A fitted model's guesses for materials that may not exist (not first-principles results):

ML-r²SCAN+rVV10 and r²SCAN predicts that chlorine dioxide (space group P2$_1$/c, monoclinic) has a band strength A of the most intense IR absorption of 474 km/mol.